Surrogate-model predictions

ML-estimated HSE06 predicts that a N_i interstitial beside a vacancy on the O site in polar orthorhombic HfO2 (remark: shallow levels aren't counted) has a transition level above valence band (0/-1) of 4.35 eV.